1. SrYOF3 (P4/nmm): ML-r2SCAN, quasi-harmonic to first order mean linear thermal expansion coefficient at 300 K from r2SCAN 16.5 ×10⁻⁶ K⁻¹
2. cadmium silicon phosphide chalcopyrite: ML-r²SCAN αV/3 at 300 K 5.0 ×10⁻⁶ K⁻¹
3. CdScTeS (I4/mmm, no. 139): ML-r2SCAN+rVV10 αV/3 at 300 K 18.3 ×10⁻⁶ K⁻¹
4. HfTiRe₂Sc₃ intermetallic (P6̄m2, no. 187): ML-r2SCAN, quasi-harmonic to first order mean linear thermal expansion coefficient at 300 K from r2SCAN 7.6 ×10⁻⁶ K⁻¹
5. BeGaAsTe (R3m): ML-r²SCAN αV/3 at 300 K 6.7 ×10⁻⁶ K⁻¹
6. AlPSe2S2 (P222): ML-r2SCAN+rVV10 αV/3 at 300 K 15.8 ×10⁻⁶ K⁻¹
7. Mg₂Ti₄CoMo₂S₁₂ (C2/m, no. 12): ML-r2SCAN, quasi-harmonic to first order mean linear thermal expansion coefficient at 300 K from r2SCAN 10.9 ×10⁻⁶ K⁻¹
8. TlSc₅S₈ (thallium scandium sulfide) (C2/m, no. 12): ML-r2SCAN+rVV10 αV/3 at 300 K 12.6 ×10⁻⁶ K⁻¹
9. Zr₃Ta₂FeP₃ (zirconium tantalum iron phosphide) (Pnma, no. 62): ML-r²SCAN αV/3 at 300 K 7.3 ×10⁻⁶ K⁻¹
10. lanthanum yttrium oxide (Pnma, no. 62): ML-r2SCAN, quasi-harmonic to first order mean linear thermal expansion coefficient at 300 K from r2SCAN 7.8 ×10⁻⁶ K⁻¹
11. titanium carbide (P6̄m2, no. 187): ML-r2SCAN, quasi-harmonic to first order mean linear thermal expansion coefficient at 300 K from r2SCAN 6.0 ×10⁻⁶ K⁻¹
12. CoTi₄Se₈ (cobalt titanium selenide) (C2/m, no. 12): ML-r2SCAN, quasi-harmonic to first order mean linear thermal expansion coefficient at 300 K from r2SCAN 16.4 ×10⁻⁶ K⁻¹
13. Cu₃Li intermetallic (Pmmn, no. 59): ML-r2SCAN, quasi-harmonic to first order mean linear thermal expansion coefficient at 300 K from r2SCAN 19.7 ×10⁻⁶ K⁻¹
14. K₂SrGeO₄ (I4̄, no. 82): ML-r²SCAN αV/3 at 300 K 14.1 ×10⁻⁶ K⁻¹
15. magnesium thioaluminate (R3̄m, no. 166): ML-r2SCAN, quasi-harmonic to first order mean linear thermal expansion coefficient at 300 K from r2SCAN 8.9 ×10⁻⁶ K⁻¹
16. Ce₄Ni₉Al₂₇ intermetallic (C2/m, no. 12): ML-r2SCAN, quasi-harmonic to first order mean linear thermal expansion coefficient at 300 K from r2SCAN 10.8 ×10⁻⁶ K⁻¹
17. Cd₃O₂S (Cc, no. 9): ML-r²SCAN αV/3 at 300 K 2.8 ×10⁻⁶ K⁻¹
18. Sc2SiMg2 (Cmmm): ML-r2SCAN, quasi-harmonic to first order mean linear thermal expansion coefficient at 300 K from r2SCAN 13.7 ×10⁻⁶ K⁻¹
19. AgCd2AlSe4 (P2/c): ML-r2SCAN, quasi-harmonic to first order mean linear thermal expansion coefficient at 300 K from r2SCAN 7.4 ×10⁻⁶ K⁻¹
20. FeCo₄Pt intermetallic (C2/m, no. 12): ML-r2SCAN, quasi-harmonic to first order mean linear thermal expansion coefficient at 300 K from r2SCAN 10.4 ×10⁻⁶ K⁻¹
21. Zr₂TiGe₃ (zirconium titanium germanide) (Pmn2₁, no. 31): ML-r²SCAN αV/3 at 300 K 9.5 ×10⁻⁶ K⁻¹
22. Cs₃YCu₆Sb₄ (cesium yttrium copper antimonide) (P4/nmm, no. 129): ML-r2SCAN, quasi-harmonic to first order mean linear thermal expansion coefficient at 300 K from r2SCAN 22.6 ×10⁻⁶ K⁻¹
23. Sr₂ZnTe₃ (strontium zinc telluride) (Cc, no. 9): ML-r2SCAN, quasi-harmonic to first order mean linear thermal expansion coefficient at 300 K from r2SCAN 14.9 ×10⁻⁶ K⁻¹
24. Gd6Cu16Al7 (Fm-3m): ML-r2SCAN, quasi-harmonic to first order mean linear thermal expansion coefficient at 300 K from r2SCAN 13.2 ×10⁻⁶ K⁻¹
25. CaMg₂Sc₂O₆ (calcium magnesium scandium oxide) (Cmcm, no. 63): ML-r²SCAN αV/3 at 300 K 11.1 ×10⁻⁶ K⁻¹
26. Y₄Ga₂O₉ (yttrium gallium oxide) (P2₁/c, no. 14): ML-r2SCAN, quasi-harmonic to first order mean linear thermal expansion coefficient at 300 K from r2SCAN 6.3 ×10⁻⁶ K⁻¹
27. Y4Co3Ca16 (P4/mmm): ML-r2SCAN, quasi-harmonic to first order mean linear thermal expansion coefficient at 300 K from r2SCAN 15.8 ×10⁻⁶ K⁻¹
28. Ba₂SrGe₂ (barium strontium germanide) (P2₁/c, no. 14): ML-r2SCAN, quasi-harmonic to first order mean linear thermal expansion coefficient at 300 K from r2SCAN 16.0 ×10⁻⁶ K⁻¹
29. terbium bismuthide (Fm3̄m, no. 225): ML-r2SCAN, quasi-harmonic to first order mean linear thermal expansion coefficient at 300 K from r2SCAN 11.0 ×10⁻⁶ K⁻¹
30. Sc4Ga7Ge6 (Im-3m): ML-r²SCAN αV/3 at 300 K 19.3 ×10⁻⁶ K⁻¹
31. NiHf₈Sn₄Te₈ (nickel hafnium tin telluride) (P6̄m2, no. 187): ML-r2SCAN, quasi-harmonic to first order mean linear thermal expansion coefficient at 300 K from r2SCAN 10.5 ×10⁻⁶ K⁻¹
32. BaMg₇Zn₅ intermetallic (P4̄m2, no. 115): ML-r2SCAN, quasi-harmonic to first order mean linear thermal expansion coefficient at 300 K from r2SCAN 20.9 ×10⁻⁶ K⁻¹